Task: estimate the ML-r²SCAN+rVV10 with HSE06 band edges result for orthorhombic K2PtS2(011) covered by rhombohedral Ga2O3(01-12), coincidence cell 2.
Answer: valence band offset (Ga2O3 relative to K2PtS2) -2.5 eV

Q: What does ML-r²SCAN+rVV10 with HSE06 band edges give for R-3m NaErS2(10-14) on F-43m AlSb(100), fit 2 (remark: 4f levels left out)?
A: The valence band offset (NaErS2 relative to AlSb) is -2.3 eV.

Q: What does ML-r²SCAN+rVV10 with HSE06 band edges give for cubic HfO2(110) covered by orthorhombic BaH2(001)?
A: The valence band offset (BaH2 relative to HfO2) is 0.9 eV.

Q: What does ML-r²SCAN+rVV10 with HSE06 band edges give for α-Bi2Ti4O11(20-1) covered by cubic BaF2(111), coincidence cell 2?
A: The valence band offset (BaF2 relative to Bi2Ti4O11) is -2.6 eV.

Q: What does ML-r²SCAN+rVV10 with HSE06 band edges give for tetragonal Sr4P2O(001) covered by trigonal La2O3(0001)?
A: The valence band offset (La2O3 relative to Sr4P2O) is -2.6 eV.

Q: What does ML-r²SCAN+rVV10 with HSE06 band edges give for cubic InP(110) covered by orthorhombic CaBr2(100)?
A: The valence band offset (CaBr2 relative to InP) is -2.1 eV.

Q: What does ML-r²SCAN+rVV10 with HSE06 band edges give for Fm-3m KCl(100) on P212121 KAs(001)?
A: The valence band offset (KCl relative to KAs) is -4.7 eV.

Task: estimate the ML-r²SCAN+rVV10 with HSE06 band edges result for 4H-CdBr2(0001) [4H polytype] covered by hexagonal SrCuAs(10-10).
Answer: valence band offset (SrCuAs relative to CdBr2) 4.2 eV

Task: estimate the ML-r²SCAN+rVV10 with HSE06 band edges result for cubic SiGe(110) covered by orthorhombic Rb2Se3(010), coincidence cell 2.
Answer: valence band offset (Rb2Se3 relative to SiGe) -1.1 eV

Q: What does ML-r²SCAN+rVV10 with HSE06 band edges give for cubic AgSbF6(110) covered by cubic LaAlO3(110)?
A: The valence band offset (LaAlO3 relative to AgSbF6) is 1.4 eV.

Task: estimate the ML-r²SCAN+rVV10 with HSE06 band edges result for tetragonal Cu2HgSiTe4(001) covered by rhombohedral YOF(0001).
Answer: valence band offset (YOF relative to Cu2HgSiTe4) -3.1 eV

Q: What does ML-r²SCAN+rVV10 with HSE06 band edges give for orthorhombic Ba5Sb4(201) covered by tetragonal TlInSe2(110), coincidence cell 2?
A: The valence band offset (TlInSe2 relative to Ba5Sb4) is -0.9 eV.

Q: What does ML-r²SCAN+rVV10 with HSE06 band edges give for orthorhombic Bi2TeO6(010) covered by cubic InSb(110)?
A: The valence band offset (InSb relative to Bi2TeO6) is 2.4 eV.

Task: estimate the ML-r²SCAN+rVV10 with HSE06 band edges result for P63mc ZnO(0001)B on Fm-3m CrN(100).
Answer: valence band offset (ZnO relative to CrN) -1.6 eV

Task: estimate the ML-r²SCAN+rVV10 with HSE06 band edges result for tetragonal InPS4(100) covered by tetragonal BAsO4(100).
Answer: valence band offset (BAsO4 relative to InPS4) -3.7 eV

Q: What does ML-r²SCAN+rVV10 with HSE06 band edges give for rhombohedral AgInO2(11-20) covered by monoclinic As2Te3(001)?
A: The valence band offset (As2Te3 relative to AgInO2) is 1.1 eV.

Q: What does ML-r²SCAN+rVV10 with HSE06 band edges give for rhombohedral Ca2PI(0001) covered by rhombohedral GeSb2Te4(0001)?
A: The valence band offset (GeSb2Te4 relative to Ca2PI) is 0.9 eV.

Task: estimate the ML-r²SCAN+rVV10 with HSE06 band edges result for hexagonal MoSe2(0001) covered by cubic ScPdSb(110).
Answer: valence band offset (ScPdSb relative to MoSe2) 1.1 eV

Task: estimate the ML-r²SCAN+rVV10 with HSE06 band edges result for Fd-3m MgRh2O4(100) on R-3m KErS2(0001) (remark: 4f levels left out).
Answer: valence band offset (MgRh2O4 relative to KErS2) -0.8 eV

Q: What does ML-r²SCAN+rVV10 with HSE06 band edges give for orthorhombic AlGaN2(100) [wurtzite (11-20)] covered by orthorhombic Ca2SiO4(010)?
A: The valence band offset (Ca2SiO4 relative to AlGaN2) is -1.1 eV.

Q: What does ML-r²SCAN+rVV10 with HSE06 band edges give for trigonal Ge2As2Te5(0001) covered by rhombohedral AlF3(01-12)?
A: The valence band offset (AlF3 relative to Ge2As2Te5) is -7.2 eV.

Task: estimate the ML-r²SCAN+rVV10 with HSE06 band edges result for TiO2(101) [I4_1/amd] covered by anti-PbCl2-type Cs2S(100).
Answer: valence band offset (Cs2S relative to TiO2) 3.1 eV

Task: estimate the ML-r²SCAN+rVV10 with HSE06 band edges result for Pm-3m KMgH3(110) on Fm-3m Xe(110).
Answer: valence band offset (KMgH3 relative to Xe) 2.5 eV

Q: What does ML-r²SCAN+rVV10 with HSE06 band edges give for tetragonal ZnSnP2(110) covered by hexagonal SrIn2P2(10-10)?
A: The valence band offset (SrIn2P2 relative to ZnSnP2) is 1.1 eV.

Task: estimate the ML-r²SCAN+rVV10 with HSE06 band edges result for tetragonal CuGaS2(110) covered by monoclinic InGa3N4(010) [wurtzite (11-20)].
Answer: valence band offset (InGa3N4 relative to CuGaS2) -0.7 eV

Task: estimate the ML-r²SCAN+rVV10 with HSE06 band edges result for tetragonal AlInAs2(001) [zincblende (100)] covered by tetragonal Ba4As2O(001).
Answer: valence band offset (Ba4As2O relative to AlInAs2) 0.2 eV

Q: What does ML-r²SCAN+rVV10 with HSE06 band edges give for rhombohedral CuAlO2(01-12) covered by cubic AlSb(110)?
A: The valence band offset (AlSb relative to CuAlO2) is 1.7 eV.

Q: What does ML-r²SCAN+rVV10 with HSE06 band edges give for orthorhombic BaI2(001) covered by HfO2(010) [Pbca]?
A: The valence band offset (HfO2 relative to BaI2) is -1.9 eV.

Task: estimate the ML-r²SCAN+rVV10 with HSE06 band edges result for rhombohedral Ba3Nb2O8(0001) covered by rhombohedral Ca2PI(0001).
Answer: valence band offset (Ca2PI relative to Ba3Nb2O8) 0.0 eV

Q: What does ML-r²SCAN+rVV10 with HSE06 band edges give for tetragonal ScVO4(110) covered by tetragonal Ba2HfS4(001), coincidence cell 2?
A: The valence band offset (Ba2HfS4 relative to ScVO4) is 2.8 eV.

Task: estimate the ML-r²SCAN+rVV10 with HSE06 band edges result for monoclinic AlNbO4(001) covered by cubic antiperovskite Ca3PN(110).
Answer: valence band offset (Ca3PN relative to AlNbO4) 4.8 eV

Q: What does ML-r²SCAN+rVV10 with HSE06 band edges give for orthorhombic PdF4(110) covered by trigonal SrMg2Sb2(10-11)?
A: The valence band offset (SrMg2Sb2 relative to PdF4) is 2.0 eV.